These calculated values have been blurred a little, so none is exact

{"compound": "2H-WS2", "system": "C at a S site paired with O substituting for S", "method": "approximate HSE06", "defect-pair binding energy for C_S(-2) + O_S(0) → C_S–O_S(-2) [eV]": -0.42}
{"compound": "monoclinic HfO2", "system": "N at a site normally held by O with the Nb_Hf substitutional defect as its nearest neighbour", "method": "approximate HSE06", "remark": "the host may rearrange around N_O–Nb_Hf(+4)", "position of the +5/+4 level above the VBM [eV]": 1.4}
{"compound": "Hf0.5Zr0.5O2 in hafnia's polar orthorhombic form, with Hf and Zr in alternate (001) planes", "system": "Mg-on-Hf substitution next to the Mg_Hf substitutional defect", "method": "approximate HSE06", "remark": "the host may rearrange around Mg_Hf–Mg_Hf(0); the host may rearrange around Mg_Hf(+1); a lower state of Mg_Hf(+1) may be missing", "binding energy for E_F pinned at the host's own trapped hole's level [eV]": 1.04}
{"compound": "zinc-blende GaAs", "space_group": "F-43m", "system": "Se on the As sublattice and substitutional Si on the Ga site side by side", "method": "approximate HSE06", "binding energy (positive if they attract) (Fermi level at the conduction band's bottom) [eV]": -0.31}
{"compound": "wurtzite AlN", "system": "V_N-H_i complex", "method": "approximate HSE06", "remark": "the atom fills the vacancy", "+2/0 charge-state transition energy above the VBM [eV]": 2.54}
{"compound": "β-Si3N4", "system": "boron replacing a silicon atom next to hafnium on the silicon site", "method": "approximate HSE06", "remark": "some electrons of B_Si–Hf_Si(-3) may be the host's own; some electrons of Hf_Si(-2) may be the host's own", "fixed-charge binding energy for B_Si(-1) + Hf_Si(-2) → B_Si–Hf_Si(-3) [eV]": -0.91}
{"compound": "baddeleyite (ZrO2)", "system": "complex of Ga in place of one Zr atom and a vacancy on the O site", "method": "approximate HSE06", "neutral complex dissociation energy [eV]": 3.87}
{"compound": "4H-SiC", "space_group": "P63mc", "system": "Al_Si substitutional defect paired with the Si-on-C substitution at nearest-neighbour distance", "method": "approximate HSE06", "remark": "Al_Si–Si_C(+4) may not be converged", "binding energy of the pair in charge state +4 [eV]": 1.46}
{"compound": "zircon-type HfSiO4", "system": "Hf monovacancy with one Ti atom in place of a host Hf atom as its nearest neighbour", "method": "approximate HSE06", "remark": "Ti_Hf–v_Hf(-4) may not be converged; v_Hf(-4) may not be converged", "pair binding energy (Ti_Hf(0) + v_Hf(-4) → Ti_Hf–v_Hf(-4)) [eV]": 0.84}
{"compound": "wurtzite GaN", "system": "C in place of one Ga atom next to S replacing a N atom", "method": "approximate HSE06", "binding energy of the +2 complex [eV]": 0.41}
{"compound": "Al2O3", "system": "Si_Al + V_Al complex carrying total charge -2, corundum", "method": "approximate r2SCAN", "migration barrier (within the (0 0 1) plane) [eV]": 2.62}
{"compound": "C", "space_group": "Fd-3m", "system": "P on C's site next to Si on C's site", "method": "approximate HSE06", "binding energy, neutral complex from neutral partners [eV]": -1.52}
{"compound": "zinc-blende CdTe", "space_group": "F-43m", "system": "one Ag atom in place of a host Cd atom with the Ga_Cd substitutional defect as its nearest neighbour", "method": "approximate HSE06", "equilibrium binding energy at mid-gap [eV]": 0.34}
{"compound": "β-Ga2O3", "system": "oxygen interstitial beside titanium substituting for gallium", "method": "approximate HSE06", "defect-pair binding energy for Ti_Ga(+1) + O_i(+1) → Ti_Ga–O_i(+2) [eV]": -0.37}
{"compound": "rutile GeO2", "space_group": "P42/mnm", "system": "As on Ge's site next to Ga on Ge's site", "method": "approximate HSE06", "binding energy (Fermi level at the valence band's top) [eV]": 0.31}
{"compound": "diamond cubic Si", "space_group": "Fd-3m", "system": "nearest-neighbor pair of a missing silicon atom and a carbon atom occupying a silicon site", "method": "approximate HSE06", "binding energy of the +1 complex [eV]": 0.44}